Hf3Sc3V2As4C4 (space group Cm, #8), (010) slab
functional: ML-RPBE
adsorption energy of H by RPBE: -0.72 eV

HfPtPd (space group Pnma, #62), (111) slab
functional: ML-r²SCAN
adsorption energy of N by r2SCAN: -0.70 eV

ScZnCdBSb2 (space group P1, #1), (010) slab
functional: ML-RPBE
adsorption energy of H by RPBE: 0.10 eV

GdIn3Al2 (space group Cmmm), (110) surface
functional: an ML model of the study of adsorption in HSE06 (starting from r2SCAN+rVV10's structures)
adsorption energy of O by HSE06: -1.24 eV